Machine-learning estimates, not calculations

ML-predicted r2SCAN gives La(Si) diffusing via V(Si), q = +3 in 3C-SiC a long-range migration barrier of 6.04 eV.
surrogate r2SCAN predicts that migration of interstitial I in BAs (F-43m) (zinc-blende, charge +1) has a diffusion barrier of 1.92 eV.
ML-estimated r2SCAN predicts that the interstitial Cr atom with charge +2 in Al2O3 (R-3c) (corundum) has a rate-limiting migration barrier of 3.79 eV.
ML-r2SCAN predicts that Ru atom at an interstitial site carrying total charge +2 in bulk hexagonal BN has a migration barrier of 0.69 eV.
ML-estimated HSE06 predicts that the -5 state of substitutional Y on the Sn sublattice diffusing with a Sn vacancy in rutile SnO2 has a migration barrier of 2.65 eV.
ML-estimated HSE06 predicts that the +3 state of Mo atom at an interstitial site in β-Ga2O3 has a migration enthalpy of 1.53 eV.
estimated r2SCAN gives the 0 state of Zn-site Si with an adjacent Zn vacancy in ZnSe (F-43m) (zinc-blende) a migration barrier of 1.9 eV.
ML-r2SCAN gives vacancy-assisted Nb on Sc sites (with V_Sc), q = -1 in Sc2O3 (Ia-3) (bixbyite) a diffusion barrier of 3.35 eV.
estimated HSE06 gives H migration by the interstitial mechanism in InGaAs2 (P-4m2) (ordered zinc-blende, charge -1) a kinetic barrier to long-range diffusion of 0.8 eV.
ML-predicted HSE06 predicts that interstitially diffusing Bi in the +5 charge state in monoclinic HfO2 has a diffusion barrier of 2.47 eV.
ML-predicted r2SCAN predicts that substitutional Ag on the Si sublattice diffusing with a Si vacancy in TiSi2 (C54) has a hopping barrier for long-range diffusion of 1.32 eV.
ML-r2SCAN predicts that S migration by the vacancy mechanism in Ir (Fm-3m) (fcc, on Ir's site, paired with a vacancy of Ir) has a migration enthalpy of 1.7 eV.
ML-predicted r2SCAN gives B_Ga with a neighbouring V_Ga, q = -3 in zinc-blende GaP a rate-limiting migration barrier of 2.33 eV.
ML-r2SCAN gives substitutional Sc on the Nb sublattice diffusing with a Nb vacancy in Nb (bcc) a hopping barrier for long-range diffusion of 0.97 eV.
estimated r2SCAN gives diffusing He interstitials in charge state +2 in InP (F-43m) (zinc-blende) a diffusion barrier of 1.04 eV.
ML-predicted r2SCAN predicts that interstitial Ru atoms, q = +2 in LiTaO3 (R3c) (rhombohedral) has a migration enthalpy of 2.41 eV.
ML-estimated r2SCAN predicts that diffusing Ar interstitials in charge state 0 in AlAs (F-43m) (zinc-blende) has a migration energy of 1.18 eV.
ML-HSE06 gives N in interstitial configuration in the 0 charge state in CdTe (F-43m) (zinc-blende) an energy barrier for diffusion (excluding formation) of 0.94 eV.
ML-r2SCAN predicts that Ti on the Zn site paired with a Zn vacancy with charge 0 in ZnS (zinc-blende) has a migration enthalpy of 1.6 eV.
estimated r2SCAN gives interstitial Co diffusion in LaAlO3 (R-3c) (rhombohedral, charge +1) a diffusion barrier of 1.25 eV.
estimated r2SCAN predicts that the -3 state of N interstitial in rock-salt MgO has a long-range migration barrier of 1.97 eV.
ML-r2SCAN gives the P_O–V_O complex with charge +3 in bixbyite Y2O3 a migration enthalpy of 1.85 eV.
estimated HSE06 gives W_Ga bound to a nearest-neighbour Ga vacancy [0] in GaAs (zinc-blende) a migration energy of 2.22 eV.
ML-predicted r2SCAN predicts that Co_i carrying total charge +3 in YF3 (Pnma) (orthorhombic) has a migration barrier of 2.08 eV.
ML-predicted r2SCAN predicts that the interstitial Zr atom, q = +2 in hexagonal La2O3 has a rate-limiting migration barrier of 1.62 eV.
estimated r2SCAN gives the -1 state of diffusing B interstitials in quartz-type GeO2 an energy barrier for diffusion (excluding formation) of 2 eV.
estimated HSE06 predicts that the -1 state of Al interstitial in β-Si3N4 has a rate-limiting migration barrier of 0.52 eV.
ML-estimated r2SCAN predicts that Ta in interstitial configuration with charge +2 in HfZrO4 (ordered ferroelectric) has a migration enthalpy of 2.32 eV.
ML-r2SCAN predicts that Cl migration by the vacancy mechanism in Si2N2O (Cmc21) (orthorhombic, on N's site, paired with a vacancy of N, charge +3) has a diffusion barrier of 4.37 eV.
ML-predicted r2SCAN gives substitutional Cr on the Si sublattice diffusing with a Si vacancy with charge -2 in silicon a diffusion barrier of 1.64 eV.
ML-HSE06 predicts that mobile interstitial Br with charge +1 in GaSb (zinc-blende) has a rate-limiting migration barrier of 1.02 eV.
estimated r2SCAN gives the Zr interstitial in the +4 charge state in garnet Y3Al5O12 a migration barrier of 1.62 eV.